Values estimated by a neural network:

double-layer TiOCl2 by ML-r2SCAN+rVV10 (remark: this method failed a lab check) => interfacial work of separation 0.195 J m-2
bilayer NbNiTe5 by ML-r2SCAN+rVV10 (remark: this method failed a lab check) => interfacial work of separation 0.351 J m-2
double-layer FeOBr by ML-r2SCAN+rVV10 (remark: this method failed a lab check) => interfacial work of separation 0.232 J m-2
bilayer FeGa2S4 by ML-r2SCAN+rVV10 (remark: this method failed a lab check) => interfacial work of separation 0.263 J m-2
double-layer Zn3Cu2O4Br2 by ML-r2SCAN+rVV10 (remark: this method failed a lab check) => interfacial work of separation 0.301 J m-2
double-layer TaMn2Te3 by ML-r2SCAN+rVV10 (remark: this method failed a lab check) => interfacial work of separation 0.333 J m-2
bilayer Nb2InS4 by ML-r2SCAN+rVV10 (remark: this method failed a lab check) => interfacial work of separation 0.377 J m-2
stack of two Bi monolayers by ML-r2SCAN+rVV10 (remark: this method failed a lab check) => interfacial work of separation 0.374 J m-2
double-layer NiHS by ML-r2SCAN+rVV10 (remark: this method failed a lab check) => interfacial work of separation 0.446 J m-2
bilayer GeInAs2Se6 by ML-r2SCAN+rVV10 (remark: this method failed a lab check) => interfacial work of separation 0.287 J m-2
double-layer CsTc2O4F7 by ML-r2SCAN+rVV10 (remark: this method failed a lab check) => interfacial work of separation 0.276 J m-2
bilayer HfS2 by ML-r2SCAN+rVV10 (remark: this method failed a lab check) => interfacial work of separation 0.273 J m-2
double-layer IrAsS4 by ML-r2SCAN+rVV10 (remark: this method failed a lab check) => interfacial work of separation 0.320 J m-2
double-layer Sr2CoO2I2 by ML-r2SCAN+rVV10 (remark: this method failed a lab check) => interfacial work of separation 0.281 J m-2
double-layer ZnI2 by ML-r2SCAN+rVV10 (remark: this method failed a lab check) => interfacial work of separation 0.189 J m-2
bilayer AuBr by ML-r2SCAN+rVV10 (remark: this method failed a lab check) => interfacial work of separation 0.255 J m-2